# Estimates from a network trained on simulations for known or invented materials

Crystal & Symmetry & Functional & gap to the next-higher conduction band in the same spin channel [eV] \\
\hline
triclinic CoIrF₆ & P1̄ & ML-r2SCAN & 1.32 \\
K$_2$ScCeTe$_4$ & P2/m & ML-r²SCAN+rVV10 & 0.03 \\
C$_8$H$_{12}$Ta$_6$NiO$_6$ & P2$_1$/c & ML-r²SCAN+rVV10 & 0.02 \\
GaMoH$_2$Cl$_8$ & P-1 & ML-r²SCAN+U+rVV10 & 0.29 \\
Li4Mn3OF11 & P-1 & ML-r²SCAN+U & 0.19 \\
Y2CdCoO6 & R-3 & ML-r²SCAN+U & 0.14 \\
KGd$_2$F$_7$ & Cmmm & ML-r2SCAN & 0.01 \\
RbCuUTe3 & Cmcm & ML-r2SCAN & 0.04 \\
LiFeCO$_3$ & P1 & ML-r²SCAN+U & 0.11 \\
trigonal LuNiAtO₆ & P3̄1c & ML-r²SCAN+U & 0.36 \\
Ac$_4$LaNiAuO$_{10}$ & P-1 & ML-r2SCAN & 0.93 \\
EuAsO$_2$Br & P2$_1$/m & ML-r2SCAN & 0.10 \\